# Surrogate-model predictions for real and hypothetical materials

ML-r2SCAN predicts that the (0001) surface of As2Te3 in P-3 has an ionization energy of 5.00 eV. ML-r2SCAN gives a (10-10) slab of trigonal Al9O16As in P3, No. 143 an ionization energy of 7.30 eV. ML-r2SCAN gives a (111) slab of orthorhombic ZrAgCsSe2S in Cmcm, No. 63 an ionization energy of 4.44 eV. ML-r2SCAN+D4 gives a (110) slab of orthorhombic Y2LaP3Se9 in Imm2, No. 44 an ionization energy of 5.60 eV. ML-r2SCAN gives a (001) slab of orthorhombic BaB2O4 in Pnma, No. 62 an ionization energy of 5.57 eV. ML-r2SCAN+rVV10 gives a (10-13) slab of trigonal MoTaCsN4 in P-3m1, No. 164 an ionization energy of 4.49 eV. ML-r2SCAN+rVV10 predicts that the (10-1) surface of Li3Ga3Si7B5N in P21/c has an ionization energy of 3.86 eV. ML-r2SCAN gives a (001) slab of orthorhombic PdSrO2 in Cmcm, No. 63 an ionization energy of 3.78 eV. ML-r2SCAN gives a (0001) slab of rhombohedral Cu2Si2Se3 in R-3m, No. 166 an ionization energy of 4.68 eV. ML-r2SCAN+U predicts that a (2-21) slab of triclinic Sn2FeBaF8 in P-1, No. 2 has an ionization energy of 4.81 eV. ML-r2SCAN gives a (301) slab of tetragonal SiO2 in P42/mnm, No. 136 an ionization energy of 8.20 eV. ML-r2SCAN predicts that a (010) slab of orthorhombic Sn3Hf2O10 in Cmm2, No. 35 has an ionization energy of 7.66 eV. ML-r2SCAN predicts that a (001) slab of monoclinic Zr7K2N10 in P21/m, No. 11 has an ionization energy of 1.69 eV. ML-r2SCAN+rVV10 predicts that the (001) surface of Ca2TiO4 in P21/c has an ionization energy of 5.19 eV. ML-r2SCAN predicts that a (110) slab of cubic Sc2Mn3Si3O12 in Ia-3d, No. 230 has an ionization energy of 4.80 eV. ML-r2SCAN+rVV10 predicts that a (010) slab of orthorhombic Zn7BaTe14Se in Pnna, No. 52 has an ionization energy of 4.93 eV. ML-r2SCAN gives a (001) slab of monoclinic AuBaSbTe3 in P21/m, No. 11 an ionization energy of 4.83 eV. ML-r2SCAN gives a (0001) slab of rhombohedral CuRb5Sb2 in R-3m, No. 166 an ionization energy of 1.91 eV. ML-r2SCAN+rVV10 predicts that a (111) slab of cubic SnS in P-43m, No. 215 has an ionization energy of 4.79 eV. ML-r2SCAN+rVV10 gives a (001) slab of tetragonal Bi2YS4Br in P4/mmm, No. 123 an ionization energy of 6.61 eV. ML-r2SCAN gives a (11-2) slab of monoclinic In2TeSe4 in C2/m, No. 12 an ionization energy of 5.55 eV. ML-r2SCAN gives a (101) slab of tetragonal CsBO2 in I4/mcm, No. 140 an ionization energy of 4.39 eV. ML-r2SCAN+rVV10 predicts that the (101) surface of K2WSe4 in Pnma has an ionization energy of 4.97 eV. ML-r2SCAN+D4 gives a (001) slab of triclinic N18Se2F10 in P-1, No. 2 an ionization energy of 7.79 eV.